Machine-learning estimates, not calculations

ML-predicted HSE06 run on monoclinic HfO2 (space group P21/c), Ba on Hf's site next to interstitial Na finished: association energy for Fermi level at the host's own trapped hole's level (energy cost of separating the pair) = -0.24 eV
ML-predicted HSE06 run on beta-silicon nitride, C on the Si site complexed with C on the Si site (CSi–CSi) finished: association energy for C_{Si}^2- + C_{Si}^0 ⇌ (C_{Si}–C_{Si})^2- (energy cost of separating the pair) = 1.55 eV
ML-estimated HSE06 run on zinc-blende GaP (space group F-43m), In on Ga's site next to Si on Ga's site finished: association energy for In_{Ga}^0 + Si_{Ga}^+ ⇌ (In_{Ga}–Si_{Ga})^+ (energy cost of separating the pair) = 0.05 eV
surrogate HSE06 run on alpha-quartz SiO2 (space group P3221), N on O's site next to O on Si's site finished: association energy for N_{O}^+ + O_{Si}^+ ⇌ (N_{O}–O_{Si})^2+ (energy cost of separating the pair) = 2.31 eV
estimated HSE06 run on beta-silicon carbide, S on the C site complexed with a Li interstitial defect (S_{C}–Li_{i}) finished: association energy for S_{C}^2+ + Li_{i}^+ ⇌ (S_{C}–Li_{i})^3+ (energy cost of separating the pair) = -0.96 eV
estimated HSE06 run on wurtzite gallium nitride (space group No. 186), B on the Ga site complexed with Nb on the Ga site (BGa–NbGa) finished: association energy for neutral defects (energy cost of separating the pair) = 0.3 eV
surrogate HSE06 run on carbon (C) (space group No. 227), Pd substitutional complexed with a Mn interstitial defect (Pd_{C}–Mn_{i}) finished: association energy for Pd_{C}^- + Mn_{i}^0 ⇌ (Pd_{C}–Mn_{i})^- (energy cost of separating the pair) = 4.35 eV
ML-HSE06 run on diamond cubic silicon, Sb substitutional complexed with a Cu interstitial defect (Sb_{Si}–Cu_{i}) finished: association energy for Fermi energy at the conduction band edge (energy cost of separating the pair) = 0.25 eV
ML-estimated HSE06 run on monoclinic zirconium dioxide, Ga on the O site complexed with Si on the Zr site (GaO–SiZr) finished: association energy for Ga_{O}^2- + Si_{Zr}^0 ⇌ (Ga_{O}–Si_{Zr})^2- (energy cost of separating the pair) = 1.74 eV
ML-HSE06 run on c-boron nitride, Cl on the N site complexed with Zr on the B site (ClN–ZrB) finished: association energy for neutral defects (energy cost of separating the pair) = 2.34 eV
surrogate HSE06 run on bixbyite In2O3 (space group Ia-3), Al on In's site next to Li on In's site finished: association energy for Al_{In}^0 + Li_{In}^+ ⇌ (Al_{In}–Li_{In})^+ (energy cost of separating the pair) = 0.48 eV